Surrogate-model predictions

monoclinic HfO2, N_O–Cr_i by ML-HSE06 => E_b for N_O[−] + Cr_i[0] -> (N_O-Cr_i)[−] (energy released on pairing) 0.31 eV
SiC (space group #216), interstitial ruthenium diffusion, 3C, q = +1 by ML-r2SCAN => migration barrier 2.17 eV